Machine-learning estimates, not calculations

crystal & system & theory & remark & thermodynamic +1/0 level above the valence band [eV] \\
\hline
zinc-blende SiGe & nearest-neighbor pair of an oxygen interstitial and fluorine replacing a germanium atom, an ordered alloy & ML-estimated HSE06 & shallow levels aren't counted & 0.74 \\